Formula, Symmetry, Functional, Remark, Predicted logarithmic volume derivative of the minimum direct bandgap [eV]
MnNi₆Te₂O₁₂, Imma, ML-r2SCAN+U, -, 0.18
Ag₂ZnSiS₄, I4̄2m, ML-DFT-r2SCAN, -, -3.23
ZnGeTeO₆, P312, ML-DFT-r2SCAN, -, -5.70
Pb2SbAlO6, C2/m, ML-r2SCAN+U, -, -0.88
Ba5B4WO14, P4/mnc, ML-DFT-r2SCAN, -, -0.03
Ta₆Nb₄Cu₅O₃₀, P2₁/c, ML-r2SCAN+U, -, 0.46
RbYBr₄, P3̄, ML-r2SCAN+rVV10, -, 1.27
AgSn₄Sb₄Au₃Se₁₂, P1̄, ML-r2SCAN+rVV10, -, 2.96
Cd₂Co₃O₈, P1̄, ML-r2SCAN+U+rVV10, -, 0.91
InAlTeS₂, Cmc2₁, ML-r2SCAN+rVV10, -, 0.32
HgZn(PO₄)(OH), Pnma, ML-DFT-r2SCAN, -, -0.69
LiAlGa₂SnO₇, Pmm2, ML-DFT-r2SCAN, -, -6.40
TmPO₄, Amm2, ML-DFT-r2SCAN, 4f levels left out, -6.10
CsTiF₅, Pnma, ML-r2SCAN+rVV10, -, -0.38
SrNd₂Co₂Si₃O₁₂, P2₁/c, ML-r2SCAN+U, 4f levels left out, 1.36
PrY₃Se₆, P2₁/m, ML-DFT-r2SCAN, 4f levels left out, 2.70
PrHf₃F₁₅, R3m, ML-DFT-r2SCAN, 4f levels left out, -4.31
GaMoO₄, Cmmm, ML-r2SCAN+U, -, 0.27
BiI₃, Cmcm, ML-r2SCAN+rVV10, -, 1.18
LaTeF, P4/nmm, ML-DFT-r2SCAN, -, 2.86
SrCa₃Hf₂O₈, C2/c, ML-DFT-r2SCAN, -, -1.61
Ag2SnSe3, Cmc21, ML-DFT-r2SCAN, -, -1.09
Cs2HgSe2, Pbcm, ML-r2SCAN+rVV10, -, -1.02
NS₂, P1, ML-r2SCAN+rVV10, -, 1.07
Y₁₆BiHf₁₅O₅₆, R3̄m, ML-DFT-r2SCAN, -, 0.34
La₆Sc₄O₁₂Te₃, Fd3̄m, ML-DFT-r2SCAN, -, -0.30
Gd₂MoO₆, I4̄2m, ML-DFT-r2SCAN, -, 1.68
double perovskite Ba₂YbNbO₆, -, ML-DFT-r2SCAN, -, -1.19
CdZnGeSe₄, I4̄, ML-r2SCAN+rVV10, -, -1.74
CsSb₃O₆(SeO₃)₂, P6₃, ML-DFT-r2SCAN, -, -5.11
TaSi₄N₇, F4̄3m, ML-DFT-r2SCAN, -, -2.71
Y₃Mg₃Sb₄, I4̄3d, ML-DFT-r2SCAN, -, 0.00